NbC (100) contact on AlN (0001)A | ML-r2SCAN+rVV10 with HSE06 band edges (remark: this method failed a lab check) | electron barrier 2.7 eV
amorphous Y36Lu32Si21Al11 oxide | ML-DFT (r2SCAN) (remark: a learned potential made the glass) | formation energy -3.3 eV/atom
Zn (10-10)–ML SnS interface | ML-r2SCAN+rVV10 with HSE06 band edges (remark: this method failed a lab check) | electron barrier 0.9 eV
hexagonal CaSc₁₅ (space group P-6m2) | ML-DFT (r2SCAN) | predicted band gap 0.0 eV
AlBr3 (space group R-3c), temperature: 300 | ML-DFT (r2SCAN) | mean lattice thermal conductivity with one isotope of each element at 300 K by the Boltzmann equation in r2SCAN 2.9 W/(m K)
amorphous indium magnesium boron oxide (In₀.₇₄Mg₀.₁₅B₀.₁₁O₁.₄₂₅) | ML-r2SCAN with HSE06's shift (remark: a learned potential made the glass; this method failed a lab check) | predicted Tauc gap 2.4 eV
Ti/ZnSe (110) Schottky junction | ML-DFT (r2SCAN) | interface energy -0.6 J/m²
fcc Mg, dilute limit of Bi doping | ML-DFT (r2SCAN) | heat of solution from its element 0.0 eV